Estimates, from a fitted model

Columns: ML-estimated ionization energy [eV]; ML-estimated static dielectric constant; ML-estimated bandgap [electron-volts]; ML-estimated atomic volume [Å³]
Tl3Sb2I9 | 6.0 23.6 1.92 40.9
germanium(II) oxide (GeO) | 5.7 14.2 1.97 15.04
AlNi0.1Sb0.9 | 5.1 19.1 1.00 25.7
Cl14 Hg1 Si3 | 8.6 3.93 4.56 29.0
chromium silver sulfide (CrAg3S3) | 5.4 15.4 1.15 19.52
Al0.1In0.9Sb | 4.8 16.6 0.40 33.6
CdH4C3SIO3 | 6.8 5.4 3.59 14.55
ZrS0.45Se1.55 | 6.4 36.6 1.25 24.5
RbTaCu1.88Ag0.12Se4 | 5.1 7.6 2.13 26.7
HfTl4Se3.6S0.4 | 5.2 29.2 1.28 28.8
potassium lithium magnesium bromide (KLi12Mg2Br17) | 7.5 10.2 6.71 23.2
zinc tin nitride (Zn1.82Sn0.18N2) | 5.5 13.7 1.69 11.66
CH5O2SnBr3 | 6.6 7.7 3.08 16.98
titanium rhodium sulfide (Ti0.25Rh0.75S1.9) | 5.5 19.8 0.84 16.33
SnH5CN2Cl3 | 6.8 7.1 3.42 15.35